A fitted model's guesses for real and hypothetical materials (not calculations)

compound  symmetry  system  theory  remark  result
orthorhombic Sr₄Ca₂Sn₃O₁₂ (strontium calcium tin oxide)  Pbam  -  ML-r2SCAN  -  ω_max 724 cm-1
AlV2GaFe2C2  P-3m1  -  ML-r2SCAN  -  absorptive part ε_2 of the complex permittivity for 633 nm light 22.0
Zr3Co2Tc6Ge3Au3  R3  -  ML-r2SCAN  -  absorptance averaged over the solar spectrum in the opaque limit 42.8 %
LiInS2  Pna21  Li on In's site, in the growth that favours it most  ML-r2SCAN with HSE06 band edges  further charges may be stable  formation energy at the VBM for charge state +2 0.67 eV
triclinic PdV₂O₂F₈  P1̄  at 300 K  ML-r2SCAN+rVV10  -  median phonon scattering time for heat-carrying modes 4.03 ps
orthorhombic Ca₂LaRh₂ intermetallic  Immm  -  ML-r2SCAN  -  R at λ = 550 nm 49.5 %
cubic Ga₇H₆N₂O₈  P4̄3n  -  ML-r2SCAN+rVV10  -  crystallographic density D_x 4.13 g/cc
monoclinic Ag₃BiTe₄ (silver bismuth telluride)  Cm  -  ML-r2SCAN+rVV10  -  mean acoustic wave velocity 1.192 km/s
LaSeCl  Pmmn  -  ML-r2SCAN + spin-orbit coupling  -  VB spin splitting 0.00 meV
tetragonal CaPrN (calcium praseodymium nitride)  P4₂/mmc  -  ML-r2SCAN  -  unscreened Drude plasma frequency ħω_p 2.88 eV
hexagonal Na₃Ba₃Bi₂As (sodium barium bismuth arsenide)  P6̄2m  -  ML-r2SCAN+rVV10  -  ω_max 185 cm-1
tetragonal ScAu₂GaSi (scandium gold gallium silicide)  P4/nmm  -  ML-r2SCAN  -  reflectance at the local minimum of the reflection spectrum 47.9 %